Surrogate-model predictions.

Compound, Space group, Case, Theory, Remark, Result
ErPm2Tl3Te6, No. 12, (3 1 -2) surface, ML-r²SCAN+rVV10, 4f levels left out, valence band maximum below the vacuum level 4.5 eV
Al2Ni2BaN4, No. 8, -, ML-DFT-r2SCAN, -, electronic dielectric constant 7.9
interface between crystalline HfNbN2 and amorphous ZrO2, -, -, ML-DFT-r2SCAN, a learned potential made the glass, unrelaxed interfacial separation energy per unit area 1.8 J m-2
MnIn2As4, C2/m, -, ML-DFT-HSE06, -, estimated band-gap energy 0.0 eV
Mn4Ta5, No. 85, -, ML-DFT-r2SCAN, -, plasma energy ħω_p 2.9 eV
glassy Se55Ge18S17Sb10, -, -, ML-r²SCAN+D3, a learned potential made the glass, estimated Eg excluding tail states 1.8 eV
1L MoSSe (S side down)/Mo(110) interface, -, -, ML-r²SCAN+rVV10 with HSE06 band edges, this method failed a lab check, Schottky barrier Φn 0.6 eV
PbSn0.75Zr0.25O3/BaSnO3 heterojunction on LaScO3(001), -, -, an ML model of a dielectric-dependent hybrid with spin–orbit coupling, this method failed a lab check, valence-band offset (first layer minus the second layer) 1.1 eV
GeB4CO6, No. 216, -, ML-DFT-r2SCAN, -, effective mass of electrons 0.5 mₑ
Zn16H16N6, Ccce, -, ML-r²SCAN+rVV10, -, enthalpy of formation -0.1 eV per atom
MoBaF6, No. 71, -, ML-DFT-HSE06, -, estimated band-gap energy 2.3 eV
Pb3NiY, No. 139, -, ML-DFT-r2SCAN, -, estimated band-gap energy 0.0 eV
K2B2TeS3, No. 5, Ni_B center, ML-r²SCAN with HSE06 band edges, further charges may be stable, (0/-) CTL above the VBM 1.1 eV
NaTaWN4, P-3m1, temperature: 300, ML-DFT-r2SCAN, -, "isotope-pure κph at room temperature, averaged over directions (BTE, r2SCAN) 7 W/m·K"
Ga0.375Al0.625As/In0.4375Al0.5625As0.1875P0.8125 heterojunction on AlAs0.25P0.75(001), -, -, ML-HSE06 with spin–orbit coupling, this method failed a lab check, valence-band offset (first layer minus the second layer) 0.3 eV
Cr3YLi2SrSe8, No. 42, "Va_Se center, in the growth that favours it most", ML-r²SCAN with HSE06 band edges, further charges may be stable, formation energy with the Fermi level at midgap 1.3 eV